According to ML-r²SCAN+rVV10, amorphous Ga40Si16S44 (remark: a learned potential made the glass) has a density of 3.48 g/cm3. At the ML-r2SCAN level, Fe6Ge2Ni (space group P-62m, #189) shows a shear modulus G of 63 GPa. According to ML-r²SCAN+rVV10 with HSE06 band edges, cubic calcium telluride (100) on a tetragonal lanthanum oxyfluoride (100) substrate has a valence-band offset (CaTe minus LaOF) of 3.21 eV. According to ML-r2SCAN, thallium/gallium antimonide (001) has an interfacial energy σ of 0.45 J m⁻². At the ML-r²SCAN+rVV10 with HSE06 band edges level, Pm-3m ScPt3(100) on Cmce BaB2Se6(001) (remark: this method failed a lab check) shows an n-type Schottky barrier height of 1.42 eV. At the ML-r2SCAN level, ordered Zn0.5Cd0.5Se (space group I-42d, #122) shows a valence-band hole effective mass of 0.69 m₀. At the ML-r2SCAN level, Co5Pb2V5 (space group C2/m, #12) shows a predicted bandgap energy of 0.00 eV. At the ML-r2SCAN level, BaSO3 (space group P21/c) shows an electron band mass of 2.46 m₀. At the ML-r²SCAN on a learned potential's paths level, migration of the Rh vacancy in MgMn3Rh4 (space group Pmmm, #47) (path: the easiest) shows an activation barrier for hopping of 2.29 eV. At the ML-r2SCAN level, Na6Hf4Mg3Si2O18 (space group Fmm2) shows a valence-band hole effective mass of 4.6 m₀. At the ML-HSE06 level, AgBaCu2F12Mn2 (space group P42nm, #102) shows a predicted bandgap energy of 1.04 eV. At the ML-r²SCAN+rVV10 level, amorphous Zr0.79Ga0.21O0.651N0.829 (remark: a learned potential made the glass) shows a Young modulus of 145 GPa.